Surrogate-model predictions

| crystal | theory | remark | work of separation [J/m²] |
|---|---|---|---|
| rhombohedral Ti<sub>2</sub>O<sub>3</sub>(11-20) on cubic Na(110) | estimated r2SCAN+rVV10 | - | 0.7 |
| cubic NbO(100) on tetragonal V<sub>5</sub>Si<sub>3</sub>(100) | estimated r2SCAN+rVV10 | - | 4 |
| P-3m1 SiTe2(10-10) on Cmcm Nb2B3(010) | estimated r2SCAN+rVV10 | - | 2.9 |
| tetragonal PdHg(101) on tetragonal CuAl<sub>2</sub>(211) | estimated r2SCAN+rVV10 | - | 2.5 |
| cubic Cu<sub>3</sub>VS<sub>4</sub>(100) on orthorhombic Ag<sub>2</sub>O<sub>3</sub>(010) | estimated r2SCAN+rVV10 | - | 1.6 |
| hexagonal NbAu<sub>2</sub>(11-20) on cubic Mo<sub>3</sub>Ge(100) | estimated r2SCAN+rVV10 | - | 3.8 |
| cubic TbMg(110) on hexagonal NbAu<sub>2</sub>(10-10) | estimated r2SCAN+rVV10 | - | 3.2 |
| cubic Co(100) on cubic MgAl<sub>2</sub>O<sub>4</sub>(100) | estimated r2SCAN+rVV10 | this method failed a lab check: work of separation | 1.7 |